Machine-learning estimates, not calculations

ML-predicted r²SCAN+rVV10 run on RbIO3(11-20)/BiAlO3(11-20) junction finished: ideal work of separation = 0.9 J/m^2
ML-predicted r²SCAN+rVV10 run on Fe2B(001)/Ru2Si(010) junction finished: ideal work of separation = 4.67 J/m^2
ML-predicted r²SCAN+rVV10 run on Cu3TaSe4(110)/SrCN2(01-12) junction finished: ideal work of separation = 0.73 J/m^2
ML-predicted r²SCAN+rVV10 run on C2/c Cu6Sn5(100) on F-43m GaAs(110) (remark: this method failed a lab check: work of separation) finished: ideal work of separation = 1.09 J/m^2
ML-predicted r²SCAN+rVV10 run on Pm-3n Cr3Si(100) on I4/m Ti4O5(100) finished: ideal work of separation = 3.23 J/m^2
ML-predicted r²SCAN+rVV10 run on Mo3Al2C(100)/Nb4N5(001) junction finished: ideal work of separation = 3.56 J/m^2
ML-predicted r²SCAN+rVV10 run on Ag3Sn(021)/AgScSe2(10-12) junction (remark: this method failed a lab check: work of separation) finished: ideal work of separation = 0.89 J/m^2
ML-predicted r²SCAN+rVV10 run on Mo2C(101) (ζ-Fe2N structure)–NiAl(110) interface (remark: this method has passed no lab check, and failed one on pairs that react) finished: ideal work of separation = 3.21 J/m^2
ML-predicted r²SCAN+rVV10 run on hexagonal Co(0001)/WSi2(001) junction finished: ideal work of separation = 4 J/m^2
ML-predicted r²SCAN+rVV10 run on ZrSi2(001)/Mo(100) junction finished: ideal work of separation = 4.52 J/m^2
ML-predicted r²SCAN+rVV10 run on AuBr(001)/SrF2(111) junction finished: ideal work of separation = 0.18 J/m^2
ML-predicted r²SCAN+rVV10 run on Pd7Se4(010)/NiGe(001) junction finished: ideal work of separation = 2.54 J/m^2
ML-predicted r²SCAN+rVV10 run on ZrIr3(100)/ScF3(100) junction (remark: this method failed a lab check: work of separation) finished: ideal work of separation = 0.96 J/m^2
ML-predicted r²SCAN+rVV10 run on Ir(111)/CdAs2(110) junction (remark: this method failed a lab check: work of separation) finished: ideal work of separation = 2.17 J/m^2
ML-predicted r²SCAN+rVV10 run on YPt2(100)/Ru7B3(0001) junction finished: ideal work of separation = 3.72 J/m^2
ML-predicted r²SCAN+rVV10 run on hexagonal CdSe(11-20)/RbTbSe2(0001) junction finished: ideal work of separation = 0.24 J/m^2
ML-predicted r²SCAN+rVV10 run on AlB2-type YSi2(10-11)/Ti5Al2C3(0001) junction finished: ideal work of separation = 3.42 J/m^2
ML-predicted r²SCAN+rVV10 run on Ta5Si3(211)/α-W(110) junction finished: ideal work of separation = 5.15 J/m^2
ML-predicted r²SCAN+rVV10 run on Hf5Te4(110)/LaCuO3(01-12) junction finished: ideal work of separation = 4.88 J/m^2
ML-predicted r²SCAN+rVV10 run on Pd4Se(001)/TaSi2(10-11) junction finished: ideal work of separation = 4.37 J/m^2
ML-predicted r²SCAN+rVV10 run on Co2Si(100)/LuMg(110) junction finished: ideal work of separation = 4.4 J/m^2
ML-predicted r²SCAN+rVV10 run on Pnma ZrGe(001) on Pnma Pt3Ge2(101) finished: ideal work of separation = 2.24 J/m^2
ML-predicted r²SCAN+rVV10 run on LaMg(100)/SrS(100) junction (remark: this method failed a lab check: work of separation) finished: ideal work of separation = 0.68 J/m^2
ML-predicted r²SCAN+rVV10 run on Pm-3m FeCo(110) on Pm-3m TiRe(100) finished: ideal work of separation = 4.83 J/m^2
ML-predicted r²SCAN+rVV10 run on Ga2O3(0001) (corundum structure)–Pd(111) interface (remark: this method failed a lab check: a work of adhesion's change between two substrates) finished: ideal work of separation = 1.45 J/m^2
ML-predicted r²SCAN+rVV10 run on SrPd5(0001)/Pt3Te4(0001) junction finished: ideal work of separation = 1.95 J/m^2
ML-predicted r²SCAN+rVV10 run on Co2FeAl(111)/LaS(100) junction finished: ideal work of separation = 2.05 J/m^2
ML-predicted r²SCAN+rVV10 run on HfGe2(010)/ZnGa2Te4(100) junction (remark: this method failed a lab check: work of separation) finished: ideal work of separation = 0.89 J/m^2
ML-predicted r²SCAN+rVV10 run on MoC(11-20)/SrPd2(100) junction finished: ideal work of separation = 2.66 J/m^2
ML-predicted r²SCAN+rVV10 run on I4/mcm Mo2B(211) on P4/mmm CuAu(110) finished: ideal work of separation = 3.36 J/m^2
ML-predicted r²SCAN+rVV10 run on ThTe(111)/Ta2GaC(0001) junction finished: ideal work of separation = 2.9 J/m^2
ML-predicted r²SCAN+rVV10 run on Cu(110)/CaAg(111) junction finished: ideal work of separation = 2.22 J/m^2